Machine-learning estimates, not calculations

4H-SiC in P63mc, N on C's site next to Re on C's site; estimated HSE06; binding energy Eb (positive if bound) for N(C)⁺ + Re(C)⁰ ⇌ (N(C)–Re(C))⁺ 0.32 eV
HfO2 in Pca21, Ta on Hf's site next to interstitial Ni; surrogate HSE06 (remark: shallow levels aren't counted); (5+/4+) transition level above the valence band 0.77 eV